Machine-learning estimates, not calculations

monoclinic HfO2, substitutional Cd on the Hf site directly beside the Hf vacancy
functional: ML-predicted HSE06
energy lowering upon pairing, Cd_Hf(-2) + v_Hf(-4) → Cd_Hf–v_Hf(-6): -1.3 eV

diamond cubic Si in Fd-3m, nearest-neighbor pair of a H interstitial and O at a Si site
functional: ML-estimated HSE06
remark: shallow levels aren't counted
ε(+1/0) above the valence band maximum: 0.81 eV

HfZrO4 in Pc, silicon on the hafnium site beside a Cd_Hf substitution, an ordered alloy
functional: ML-estimated HSE06
complex binding energy, Cd_Hf(+1) + Si_Hf(+1) → Cd_Hf–Si_Hf(+2): 0.66 eV

GaN, P substituting Ga and migrating via a Ga vacancy with charge -1, wurtzite
functional: ML-HSE06
migration barrier: 3.23 eV